# Values estimated by a neural network for possibly hypothetical materials (not first-principles results)

| Crystal | Symmetry | Theory | Maximum plasma energy ħω_p [eV] |
|---|---|---|---|
| CaLa3Ir2Si6 | P6/mmm | ML-r²SCAN | 3.09 |
| PMg3Ga | Cmmm | ML-r²SCAN | 5.34 |
| Ga8Mg2Sb | C2/m | ML-r²SCAN | 7.03 |
| TaMn3Co4 | I4/mmm | ML-r²SCAN | 2.67 |
| GaSi3BPd3Pt4 | Amm2 | ML-r²SCAN | 4.18 |
| Pt5Pb | Cmme | ML-r²SCAN | 3.95 |
| Mg12AlGa4Pd3 | Pm | ML-r²SCAN | 4.69 |
| Pd4Ga3Bi | I4/mmm | ML-r²SCAN | 6.30 |
| Ca3YHf2As6 | C2/m | ML-r²SCAN | 2.93 |
| Mg4PtSi2 | R-3m | ML-r²SCAN | 4.93 |
| Tb4Zn5Cu6 | Cmc21 | ML-r²SCAN | 4.14 |
| Ca6GaAg5 | Cmmm | ML-r²SCAN | 4.97 |
| Y3InO | Pnma | ML-r2SCAN+rVV10 | 2.86 |
| Ca2Ru3Si5 | Ibam | ML-r²SCAN | 2.12 |
| Re2OsCu | Cmcm | ML-r²SCAN | 5.77 |
| Ba2NiIr3Hf4 | P-4m2 | ML-r²SCAN | 3.43 |
| Cu2NiAl | Pmmn | ML-r²SCAN | 7.33 |
| PtAuZn4 | C2/m | ML-r²SCAN | 8.26 |
| Sc3Ag2In4 | Cmce | ML-r²SCAN | 3.47 |
| Al2NiAs2 | P63mc | ML-r²SCAN | 2.38 |
| W3Mn3B4 | Amm2 | ML-r²SCAN | 2.82 |
| Mn4Cu2Sn | C2/m | ML-r²SCAN | 3.32 |
| Zn4CuBi | C2/c | ML-r²SCAN | 6.05 |
| YRhPtAu | Pmmm | ML-r²SCAN | 4.84 |
| Zr4Ac2O | C2/m | ML-r²SCAN | 3.27 |
| BaSrCa4Sc | Pmmm | ML-r²SCAN | 2.01 |
| Ta2PtFe3 | P6_3/mmc | ML-r²SCAN | 2.28 |
| Mg5Sn2Ga2 | Cmce | ML-r²SCAN | 5.44 |
| SrFePdAs | P4/nmm | ML-r²SCAN | 2.71 |
| YPd8Ir4 | I4/mmm | ML-r²SCAN | 4.33 |
| Mg4ZnIn2 | R-3m | ML-r²SCAN | 6.59 |
| ScPtCu10 | P2_12_12_1 | ML-r²SCAN | 5.01 |